TaAg3S4 [Pnma, no. 62] by ML-r²SCAN+rVV10 -> estimated smallest direct gap 2.08 eV
wurtzite-stannite MgCu2SiSe4 by ML-r2SCAN meta-GGA -> estimated smallest direct gap 1.35 eV
Zr2Ag5F13 [P-1, no. 2] by ML-HSE06 hybrid DFT -> estimated smallest direct gap 3.78 eV
WCaO3 [R-3, no. 148] by ML-HSE06 hybrid DFT -> estimated smallest direct gap 1.70 eV
Y2GeTcO8 [C2] by ML-HSE06 hybrid DFT -> estimated smallest direct gap 2.06 eV
Sb2SiS7 [P31m, no. 157] by ML-r²SCAN+rVV10 -> estimated smallest direct gap 0.91 eV
CuMg2Nb2O8 [C2/c] by ML-r²SCAN+U -> estimated smallest direct gap 2.10 eV
Cs3P6N11 [P4132] by ML-HSE06 hybrid DFT -> estimated smallest direct gap 5.35 eV
VHgNaO4 [P-421m, no. 113] by ML-r²SCAN+rVV10 -> estimated smallest direct gap 2.84 eV
Ga2Zn3LiCsTe7 [P2221, no. 17] by ML-HSE06+D3 -> estimated smallest direct gap 1.93 eV
Ba3Ge4Se [P3m1, no. 156] by ML-r2SCAN meta-GGA -> estimated smallest direct gap 0.98 eV
Cu6Hf3CeSr2SbO15 [P21/c, no. 14] by ML-r²SCAN+U -> estimated smallest direct gap 1.13 eV